compound  space group  method  remark  result
crystalline ZrN/amorphous SiO₂ interface  -  ML-DFT (r2SCAN)  a learned potential made the glass  unrelaxed work of separation 1.42 J/m²
Bi₇SbCl₁₂  #18  ML-hybrid DFT (HSE06)  -  electronic permittivity 5.49
Al host with Hf solute at T = 750 K  -  ML-DFT (r2SCAN)  -  free energy of segregation to grain boundaries -0.32 eV
Ca₂BN₂H  #62  ML-DFT (r2SCAN)  -  mean electron effective mass 1.23 m_e
Zn₀.₆₂₅Mg₀.₃₇₅S₀.₅₆₂₅Se₀.₄₃₇₅/In₀.₂₅Ga₀.₇₅As₀.₀₆₂₅Sb₀.₉₃₇₅, (110) orientation, at the in-plane lattice constant of GaSb  -  ML-HSE06 with spin–orbit coupling  this method failed a lab check  hole barrier from the first layer into the second -1.80 eV
BiInO3/Sr0.5Ca0.5Sn0.25Ti0.75O3 on NdGaO3(001)  -  an ML model of a dielectric-dependent hybrid with spin–orbit coupling  this method failed a lab check  hole barrier from the first layer into the second 1.07 eV
Cd₀.₁₈₇₅Mg₀.₈₁₂₅S₀.₃₁₂₅Se₀.₆₈₇₅/In₀.₂₅Al₀.₀₆₂₅Ga₀.₆₈₇₅P, (110) orientation, at the in-plane lattice constant of GaAs  -  ML-HSE06 with spin–orbit coupling  this method failed a lab check  hole barrier from the first layer into the second -1.23 eV
crystalline TaC/amorphous HfSiO₄ interface, interfacial oxygen 4.5 nm⁻²  -  ML-DFT (r2SCAN)  a learned potential made the glass  unrelaxed work of separation 2.83 J/m²